Machine-learning estimates, not calculations

- monoclinic HfO2 in P21/c, K on Hf's site next to interstitial H: surrogate DFT-HSE06 E_bind (isolated defects minus complex) for K_Hf^{3-} + H_i^{-} → (K_Hf-H_i)^{4-} -0.06 eV
- 4H-SiC in P63mc, N on C's site next to interstitial Na: ML-DFT-HSE06 E_bind (isolated defects minus complex) for Fermi energy at mid-gap -0.52 eV